Learned estimates of DFT results for materials that may not exist (not simulated directly)

Calculations on the (100) face of Ni14CrMo (space group No. 123) with ML-BEEF-vdW, on RPBE's structures yield a N adsorption energy (BEEF-vdW) of -0.9 eV.
Calculations on C7H13EuN2O12 (space group No. 2) with ML-r2SCAN+rVV10 yield an effective mass of holes of 16 m0.
With ML-r2SCAN+rVV10 with HSE06 band edges, we obtain for La2SiO5(−101) (X1 oxyorthosilicate type) with an Ag(001) overlayer an electron Schottky barrier of 2.8 eV.
Calculations on a-Al0.41B0.37Si0.22Ox with ML-r2SCAN+rVV10 (remark: a learned potential made the glass) yield a dens. of 2.4 g/cc.
Calculations on AuAlSi2 (space group P4/nmm) with ML-r2SCAN yield a shear modulus μ of 31 GPa.
Calculations on VS2/ZrS3 monolayer with ML-r2SCAN+rVV10 with HSE06 band edges (remark: this method failed a lab check) yield an electron Schottky barrier of 0.9 eV.
Calculations on monolayer WSSe (Se side down) on In(001) with ML-r2SCAN+rVV10 with HSE06 band edges (remark: this method failed a lab check) yield an electron Schottky barrier of 0.8 eV.
With ML-r2SCAN, we obtain for the (100) surface of NiPt6Ga (space group P4/mmm) a surface formation energy of 1.9 J m⁻².
Calculations on Y2Ba4NaB8O18IBr2 (space group No. 102) with ML-r2SCAN yield a static dielectric constant κ of 9.
With ML-HSE06+SOC, we obtain for InP0.5As0.5/Zn0.75Mg0.25S0.4375Te0.5625 (substrate: AlP0.3125Sb0.6875(110)) (remark: this method failed a lab check) a VBM of InAs0.5P0.5 relative to Zn0.75Mg0.25S0.4375Te0.5625 of 0.4 eV.
Calculations on Rb2Mo9S11 (space group P-3m1) with ML-r2SCAN yield a ħω_p of 1.1 eV.
Calculations on the (11-22) face of ScSn3Zr5 (space group No. 193) with an ML model of the study of adsorption in HSE06 (starting from r2SCAN's structures) yield an adsorption energy E_ads of H at the HSE06 level of -1.4 eV.
Calculations on a-Zr0.61Ta0.35Ti0.04Ox with ML-r2SCAN+rVV10 (remark: a learned potential made the glass) yield a dens. of 6.4 g/cc.
Calculations on AlZr7 (space group No. 225) with ML-r2SCAN yield a shear modulus μ of 35 GPa.
Calculations on a-TiHfOx (Ti:Hf = 60:40) with ML-r2SCAN with HSE06's shift (remark: a learned potential made the glass; this method failed a lab check) yield a predicted Tauc gap energy E_T of 4.1 eV.
With ML-r2SCAN, we obtain for a-Sn0.45Si0.21Sr0.19Zn0.15Ox (remark: a learned potential made the glass) a static k value of 12.
With ML-r2SCAN+rVV10, we obtain for Li3SnB3Se6S6 (space group P-1) (at 300 K) a lattice thermal conductivity κ_l in the absence of isotopic disorder of 0.9 W m-1 K-1.
Calculations on a-Ga–Ge–Te–S (8 at.% Ga, 30 at.% Ge, 22 at.% Te and 40 at.% S) with ML-r2SCAN with HSE06's shift (remark: a learned potential made the glass; this method failed a lab check) yield a predicted Tauc gap energy E_T of 1.0 eV.
With ML-r2SCAN+rVV10, we obtain for Fm-3m Pd(111) deposited on Cmcm ZrSi2(021) (remark: this method failed a lab check) an interface separation energy of 4.3 J m⁻².
Calculations on In7MgF14 (space group No. 1) with ML-r2SCAN (remark: without LO-TO splitting) yield a maximum zone-center phonon frequency (no LO-TO splitting) of 489 cm⁻¹.
With ML-r2SCAN+D4, we obtain for Ta2VO15As3 (space group No. 2) a bulk modulus K of 56 GPa.
With ML-r2SCAN+rVV10, we obtain for N-terminated TaN(11−21) (ε-TaN structure) with an Al3Sc(111) overlayer (remark: this method failed a lab check) a work of interfacial separation per unit area of 2.6 J m⁻².
Calculations on O on V's site in LuBi7V24O72 (space group C2) with ML-DD-RSH-CAM (remark: further charges may be stable) yield an ε(+1/0) − E_v of 2.0 eV.
With ML-r2SCAN, we obtain for GaPdLa (space group No. 62) a ħω_p of 2.9 eV.